Learned estimates of DFT results for known or invented materials (not first-principles results):

ML-r2SCAN+SOC run on Ra3P2S8 [P-3m1] finished: valence spin splitting coefficient α = 0.0000 eV Å